Estimated by a model fitted to DFT

Calculations on zircon-type GdVO$_4$(100) covered by α-MoGe$_2$(001) with ML-r2SCAN+rVV10 (remark: this method failed a lab check: work of separation) yield a work of separation of 1.35 J/m2.
With ML-r2SCAN+rVV10, we obtain for hexagonal CuS(0001) covered by tetragonal FePt(100) a work of separation of 3.18 J/m2.
Calculations on P6/mmm SrAg5(0001) on P6/mmm HfB2(0001) with ML-r2SCAN+rVV10 yield a work of separation of 3.68 J/m2.
Calculations on rhombohedral Sb$_2$Te$_2$Se(0001) covered by cubic YZn(100) with ML-r2SCAN+rVV10 (remark: this method failed a lab check: work of separation) yield a work of separation of 2.44 J/m2.
Calculations on the interface between Pb(111) and Mo-terminated Mo$_3$Si(001) (A15 structure) with ML-r2SCAN+rVV10 (remark: this method has passed no lab check, and failed one on pairs that react) yield a work of separation of 2.13 J/m2.
Calculations on rhombohedral RbYS$_2$(10-14) covered by skutterudite CoSb$_3$(110) with ML-r2SCAN+rVV10 yield a work of separation of 0.68 J/m2.
Calculations on fcc Co(110) covered by orthorhombic NiGe(011) with ML-r2SCAN+rVV10 yield a work of separation of 3.26 J/m2.
Calculations on cubic YPt$_3$(100) covered by tetragonal TiAl(001) with ML-r2SCAN+rVV10 yield a work of separation of 6.7 J/m2.
Calculations on cubic YSe(100) covered by AlB2-type YSi$_2$(10-10) with ML-r2SCAN+rVV10 yield a work of separation of 1.56 J/m2.
With ML-r2SCAN+rVV10, we obtain for δ-ZnCl$_2$(010) covered by face-centered cubic Ag(111) (remark: this method failed a lab check: work of separation) a work of separation of 0.58 J/m2.
With ML-r2SCAN+rVV10, we obtain for hexagonal C(0001) covered by cubic ScSb(100) a work of separation of 0.34 J/m2.
With ML-r2SCAN+rVV10, we obtain for R-3m RbHoS2(11-20) on P-3m1 CaO2H2(0001) a work of separation of 0.49 J/m2.